A fitted model's guesses for possibly hypothetical materials (not first-principles results):

1. Ta2Cs4O9 (space group P63/m), v_Cs migration, ion charge: 2, path: the easiest: ML-r²SCAN on a learned potential's paths activation barrier for hopping 0.6 eV
2. Hg3Rb (space group P63/mmc), v_Hg migration, path: the easiest: ML-r²SCAN on a learned potential's paths activation barrier for hopping 0.3 eV
3. PbRh4ZnTi2Er (space group Pmma), Pb hopping between interstitial positions, path: the easiest: ML-r²SCAN on a learned potential's paths activation barrier for hopping 0.3 eV
4. Sc5La3O12 (space group Ia-3d), v_O migration, ion charge: -2, path: the easiest: ML-HSE06 on a learned potential's paths activation barrier for hopping 0.6 eV
5. Zr5ZnCdCu2Te5 (space group I-4), Cu migration by the interstitial mechanism, path: the easiest: ML-r²SCAN+rVV10 on a learned potential's paths activation barrier for hopping 0.6 eV
6. Ti2Ra3O7 (space group I4/mmm), Ra hopping between interstitial positions, ion charge: 2, path: the easiest: ML-r²SCAN on a learned potential's paths activation barrier for hopping 0.7 eV
7. Ba3Ca2O5 (space group C2/m), Ca migration by the interstitial mechanism, charge: 2, path: the easiest: ML-HSE06 on a learned potential's paths activation barrier for hopping 0.7 eV
8. SnMgP2 (space group I-42d), v_Mg migration, ion charge: 2, path: the easiest: ML-r²SCAN on a learned potential's paths activation barrier for hopping 1.0 eV